Approximate values from a learned model for possibly hypothetical materials:

With ML-r2SCAN+D3, we obtain for glassy Ge1Si16Te83 (at.%) (remark: a learned potential made the glass) an energy of formation (E_form) of 0.1 eV atom⁻¹.
With ML-r2SCAN, we obtain for Ba5Zn5Si4N12 in C2/c (at 300 K) an isotopically pure κph of 3.2 W/(m·K).
Calculations on silver mercury lithium sulfide (AgHg2LiS4) in No. 121 with ML-r2SCAN yield a static k value of 18.
With ML-r2SCAN, we obtain for a neutral vacancy on the germanium sublattice (V_Ge) in zirconium cobalt germanide (ZrCoGe) in No. 189 (μ_Ge at the Ge-rich limit) a formation energy of 3.0 eV.